Estimates for ideal, clean interfaces

ML-predicted r2SCAN+rVV10 run on P63/mmc Mg(0001) on I-42m Cu2ZnGeS4(103) (remark: this method failed a lab check: work of separation) finished: work of separation (WoS) = 1.16 J/m²
ML-predicted r2SCAN+rVV10 run on CuAl2(211) [I4/mcm] on an AlSb(110) [F-43m] substrate (remark: this method failed a lab check: work of separation) finished: work of separation (WoS) = 1.2 J/m²
ML-predicted r2SCAN+rVV10 run on interface between La(001) and Re-terminated rhenium diboride-type ReB2(0001) (remark: this method has passed no lab check, and failed one on pairs that react) finished: interfacial cleavage energy = 2.94 J/m²
ML-predicted r2SCAN+rVV10 run on LaH2(110) [Fm-3m] on a Ni(100) [Fm-3m] substrate finished: work of separation (WoS) = 2.14 J/m²
ML-predicted r2SCAN+rVV10 run on interface between CuZn(110) and β-YF3-type YF3(111) (remark: this method failed a lab check: a work of adhesion's change between two substrates) finished: interfacial cleavage energy = 0.46 J/m²
ML-predicted r2SCAN+rVV10 run on Cmcm Pd3Te2(110) on P-3m1 Pr2O2S(0001) (remark: this method failed a lab check: work of separation) finished: work of separation (WoS) = 0.79 J/m²
ML-predicted r2SCAN+rVV10 run on Im-3m Cs(100) on Pnnm PtO2(110) (remark: this method failed a lab check: work of separation) finished: work of separation (WoS) = 2.39 J/m²
ML-predicted r2SCAN+rVV10 run on RbI(100) [Fm-3m] on a KAlF4(001) [P4/mbm] substrate finished: work of separation (WoS) = 0.24 J/m²
ML-predicted r2SCAN+rVV10 run on interface between Hf(0001) and Nb-terminated 211 MAX-type Nb2AlC(0001) (remark: this method has passed no lab check, and failed one on pairs that react) finished: interfacial cleavage energy = 4.66 J/m²
ML-predicted r2SCAN+rVV10 run on La(0001) [P63/mmc] on a PtSe2(0001) [P-3m1] substrate finished: work of separation (WoS) = 2.14 J/m²
ML-predicted r2SCAN+rVV10 run on ScSe(100) [Fm-3m] on a Rb2S(111) [Fm-3m] substrate (remark: this method failed a lab check: work of separation) finished: work of separation (WoS) = 0.19 J/m²
ML-predicted r2SCAN+rVV10 run on Ag2ZnSnS4(103) [I-42m] on a Sr2Sn(100) [Pnma] substrate finished: work of separation (WoS) = 1.92 J/m²